These calculated values have been blurred a little, so none is exact

* monoclinic ZrO2, Sr on the Zr sublattice paired with La substituting for Zr at nearest-neighbour distance: approximate HSE06 binding energy for E_F pinned at mid-gap 0.01 eV
* alpha-Al2O3, complex of La at an Al site and substitutional Ti on the Al sublattice: approximate HSE06 transition level above valence band (+3/+2) -0.29 eV
* HfO2, interstitially diffusing Ru with charge +1, monoclinic, unpaired electrons: 1: approximate r2SCAN migration energy (within the (1 0 0) plane) 3.19 eV
* BN, mobile interstitial Mn, q = 0, zinc-blende, unpaired electrons: 1: approximate r2SCAN (remark: If the spin changes on the way, to 3 unpaired electrons, the barrier in r2SCAN could be as low as 1.60 eV; If the spin changes on the way, to 3 unpaired electrons, the barrier in HSE06 could be as low as 1.38 eV) migration energy (in all three dimensions) 2.16 eV